MgK6S4 (space group P63mc) by ML-r2SCAN => maximum energy harvesting figure of merit 1.12 GPa
Cu2Ni4WSO12 (space group P1) by ML-r2SCAN+U and HSE06 => maximum energy harvesting figure of merit 7.80 GPa